Surrogate-model predictions

## SiC, Ta_Si + V_Si complex [+3], 4H
ML-estimated HSE06 results
activation energy for migration: 5.59 eV

## germanium, +2 state of Pd atom at an interstitial site
surrogate r2SCAN results
migration barrier: 0.47 eV

## rhombohedral YOF, interstitial Bi atoms in charge state -1
ML-r2SCAN results
migration barrier: 1.45 eV

## wurtzite AlN, interstitial He atom with charge +2
ML-predicted r2SCAN results
migration barrier: 1.89 eV

## quartz-type GeO2, B atom at an interstitial site, q = +3
ML-estimated r2SCAN results
diffusion barrier: 0.87 eV

## Ag (Fm-3m), Pt_Ag–V_Ag complex, fcc
ML-estimated r2SCAN results
migration enthalpy: 0.87 eV

## zinc-blende CdTe, vacancy-mediated Ti_Cd (V_Cd partner), q = -3
ML-estimated r2SCAN results
hopping barrier for long-range diffusion: 1.38 eV

## Si3N4 (P63/m), iron migration by the interstitial mechanism, β-phase, charge +2
surrogate r2SCAN results
rate-limiting migration barrier: 0.35 eV

## InGaAs2 (P-4m2), interstitial Ni diffusion, ordered zinc-blende, charge +2
ML-r2SCAN results
migration barrier: 0.65 eV

## HfO2, mobile interstitial Ti in charge state +3, monoclinic
ML-r2SCAN results
hopping barrier for long-range diffusion: 2.64 eV

## Sc2O3 (Ia-3), Ge(i)(+2), bixbyite
estimated r2SCAN results
migration barrier: 1.6 eV

## C54 TiSi2, Ag_Si bound to a nearest-neighbour Si vacancy
estimated r2SCAN results
rate-limiting migration barrier: 1.32 eV

## Au (Fm-3m), Co migration by the vacancy mechanism, fcc, on Au's site, paired with a vacancy of Au
ML-predicted r2SCAN results
long-range migration barrier: 0.65 eV

## La2O3, Cl substituting O and migrating via a O vacancy carrying total charge +3, hexagonal
estimated HSE06 results
kinetic barrier to long-range diffusion: 1.23 eV

## GaP (F-43m), Mo migration by the interstitial mechanism, zinc-blende, charge +1
ML-predicted r2SCAN results
kinetic barrier to long-range diffusion: 1.06 eV

## tetragonal ZrO2, interstitial Re carrying total charge +2
ML-HSE06 results
migration barrier: 2.34 eV